At the ML-HSE06, on the structure from r2SCAN+rVV10 level, SrLuCuSe2S in Cmcm shows a high-frequency dielectric constant (HSE06) of 6.31.

According to ML-r2SCAN+rVV10 with HSE06 band edges, Pd(111) on HfO2(−111) (baddeleyite structure) has an n-SBH of 2.62 eV.

At the ML-r2SCAN+rVV10 level, AlGaN2(100) [Pmc21] [wurtzite (11-20)] on top of Sb2Te2Se(0001) [R-3m] (remark: this method failed a lab check) shows a W_sep of 0.42 J/m².

At the ML-r²SCAN level, ordered K0.75Rb5.25CoS4 in P-31c, No. 163 shows an estimated energy band gap of 1.25 eV.

According to ML-HSE06 + spin-orbit coupling, GaP/AlP0.9375Sb0.0625 on GaAs(110) (remark: this method failed a lab check) has a VBO (GaP − AlP0.9375Sb0.0625) of 0.33 eV.

At the ML-r²SCAN level, Pb2(C2O4)F2 in C2/m, No. 12 shows a m_h* of 2.46 m₀.

According to ML-r2SCAN+rVV10, the (010) surface plane of SrSnSe2 in P21/c, No. 14 has a valence band maximum below the vacuum level of 4.25 eV.

According to an ML model of a dielectric-dependent hybrid + spin-orbit coupling, the β-Al0.75In0.5Ga0.75O3–β-(Al0.625Ga0.375)2O3 heterointerface, pseudomorphic on β-In0.25Ga1.75O3(010) (remark: this method failed a lab check) has a CBO (β-Al1.25Ga0.75O3 − β-Al0.75In0.5Ga0.75O3) of 1.18 eV.

At the ML-HSE06 level, TaPO4 in Pbcn, No. 60 shows an estimated energy band gap of 2.55 eV.

At the ML-r2SCAN+rVV10 level, two-layer CdBiP2Se6 (bulk space group 148) (remark: this method failed a lab check) shows a work of separation W_sep of 0.257 J/m².

At the ML-HSE06 + spin-orbit coupling level, the InGaN (In fraction 0.1875)–AlGaN (Al fraction 0.1875) heterointerface, pseudomorphic on GaN(10−10) (remark: this method failed a lab check) shows a VBO (In0.1875Ga0.8125N − Al0.1875Ga0.8125N) of 0.30 eV.

According to ML-r²SCAN, the (10-2) surface of CuLuO(AsO4) in P21/c (from the bulk band edges) has a valence band maximum below the vacuum level of 6.62 eV.